## orthorhombic CsGaO7Ta2 [Pmc21], 300 K
ML-DFT-r2SCAN results
cutoff frequency for 50% of the phonon heat transport: 63 cm^-1

## orthorhombic Al8As2Be3O21Rb2 [I222], 300 K
ML-DFT-r2SCAN results
cutoff frequency for 50% of the phonon heat transport: 78 cm^-1

## rhombohedral Li3S8Sc3Ti [R-3m], 300 K
ML-DFT-r2SCAN results
cutoff frequency for 50% of the phonon heat transport: 70 cm^-1

## tetragonal BrFe2O4Tm [P4/mmm], 300 K
ML-DFT-r2SCAN results
cutoff frequency for 50% of the phonon heat transport: 65 cm^-1

## orthorhombic BiMg2NbO6 [Pnma], 300 K
ML-DFT-r2SCAN results
cutoff frequency for 50% of the phonon heat transport: 47 cm^-1

## monoclinic CdGeNa2SSe3 [Cm], 300 K
ML-r²SCAN+rVV10 results
cutoff frequency for 50% of the phonon heat transport: 28 cm^-1

## monoclinic Cl8GeIn2 [C2/m], 300 K
ML-r²SCAN+U results
cutoff frequency for 50% of the phonon heat transport: 28 cm^-1

## monoclinic Ni2O11S3 [P21/m], 300 K
ML-r²SCAN+rVV10 results
cutoff frequency for 50% of the phonon heat transport: 57 cm^-1

## Pb2(BO3)I [P321], at 300 K
ML-DFT-r2SCAN results
cutoff frequency for 50% of the phonon heat transport: 31 cm^-1

## cubic Al2Ba3Ge3O12 [Ia-3d], 300 K
ML-DFT-r2SCAN results
cutoff frequency for 50% of the phonon heat transport: 55 cm^-1

## cubic Co4GeS8 [F-43m], 300 K
ML-DFT-r2SCAN results
cutoff frequency for 50% of the phonon heat transport: 64 cm^-1

## trigonal F2MgO6S2 [P-3], 300 K
ML-r²SCAN+rVV10 results
cutoff frequency for 50% of the phonon heat transport: 56 cm^-1

## monoclinic F4Nb2O [C2/c], 300 K
ML-r²SCAN+U results
cutoff frequency for 50% of the phonon heat transport: 61 cm^-1

## triclinic Al2S6SiSr [P1], 300 K
ML-DFT-r2SCAN results
cutoff frequency for 50% of the phonon heat transport: 46 cm^-1

## trigonal CoO6TeV [P-31c], 300 K
ML-r²SCAN+U results
cutoff frequency for 50% of the phonon heat transport: 76 cm^-1

## monoclinic Ba2BrI3 [C2/m], 300 K
ML-r²SCAN+rVV10 results
cutoff frequency for 50% of the phonon heat transport: 22 cm^-1